# Estimates from a network trained on simulations (not first-principles results)

[ML-DFT-r2SCAN] FSn (space group Pm-3m, No. 221): absorptive part of the interband relative permittivity at 1.25 eV = 4.40
[ML-DFT-r2SCAN] Ni3Au2Sn2 (space group R-3m, No. 166): lowest bulk plasmon energy = 13.4 eV
[ML-DFT-HSE06] LiCu2OsO6 (space group R3, No. 146): FM stabilisation energy against the most favourable competing order = -11 meV per magnetic atom
[ML-DFT-r2SCAN] LaMnNi2 (space group P2/c, No. 13): absolute spin polarisation at the Fermi level = 0.6 %
[ML-r2SCAN with spin–orbit coupling] AlBr3 (space group Pnnm, No. 58): spin splitting of the conduction band = 0.0 meV
[ML-DFT-HSE06] H13C20S5N3O4 (space group Pc, No. 7): estimated smallest direct gap = 2.15 eV
[ML-DFT-r2SCAN] Li2CuTaS4 (space group P-42m, No. 111): Eg (r2SCAN, no SOC) = 2.54 eV
[ML-r2SCAN with spin–orbit coupling] Sr2CaB2Te6 (space group C2/m, No. 12): coefficient α of the SOC-induced valence-band spin splitting = 0.0000 eV Å